| Formula | Space group | System | Functional | Result |
|---|---|---|---|---|
| MgInAsSe | R3m | (11-20) surface | an ML model of the study of adsorption in HSE06 (starting from r2SCAN's structures) | hydrogen adsorption energy calculated with the HSE06 hybrid functional 0.68 eV |
| CaNiBi2(001) surface | P4/nmm | - | ML-r2SCAN+rVV10 | E_vac − E_F 4.42 eV |
| SrBr2 | P-3m1 | - | ML-r2SCAN+rVV10 | effective mass (holes) 1.54 m_e |
| Li2CaCd2GeTe2 | R-3m | v_Te⁰ defect, Te-rich limit | ML-r2SCAN+rVV10 | E_form 4.01 eV |
| Li3GdS4 | P-43m | (110) surface | ML-BEEF-vdW, on RPBE's structures | E_ads(H) from BEEF-vdW 0.05 eV |
| TeAs25Se9(10-11) surface | R-3 | - | ML-r2SCAN+D4 | surface formation energy 0.29 J/m² |
| MgTi4C3N2(12-32) surface | R-3m | - | ML-r²SCAN | surface formation energy 1.67 J/m² |
| Ni2HfO4 | Fd-3m | - | ML-HSE06 | high-frequency relative permittivity 4.19 |